According to ML-GW (G0W0 from r²SCAN), strontium gallium oxide (Sr2Ga2O5) (Ima2) has a predicted band gap of 4.2 eV.
According to ML-hybrid DFT (HSE06), cesium sodium magnesium oxide (CsNa2MgO4) (P-1) has a predicted band gap of 3.6 eV.
At the ML-evGW0 level, Ba4Ga2Se5Te2 (P4/mbm) shows a predicted band gap of 3.4 eV.
According to ML-hybrid DFT (HSE06), Cl4Cs2F2Pu (I4/mmm) has a predicted band gap of 3.2 eV.
At the ML-hybrid DFT (HSE06) level, Ba2Mo4As9S3 (I41/a) shows a predicted band gap of 0.0 eV.
At the ML-hybrid DFT (HSE06) level, CsO5PaPo (C2/c) shows a predicted band gap of 3.9 eV.
At the ML-hybrid DFT (HSE06) level, B2MnO6Sr (R-3) shows a predicted band gap of 3.7 eV.
At the ML-hybrid DFT (HSE06) level, Cl2F16H2MgSb2 (P-1) shows a predicted band gap of 5.3 eV.
According to ML-hybrid DFT (HSE06), GdNiSn2 intermetallic (Pnma) has a predicted band gap of 0.0 eV.
At the ML-hybrid DFT (HSE06) level, F4O4Sn3 (P-1) shows a predicted band gap of 3.6 eV.
At the ML-hybrid DFT (HSE06) level, O4SbY (I4_1/a) shows a predicted band gap of 4.5 eV.
At the ML-G0W0 from HSE06 with spin-orbit coupling level, barium yttrium titanium oxide (BaY4Ti4O15) (P3c1) shows a predicted band gap of 5.1 eV.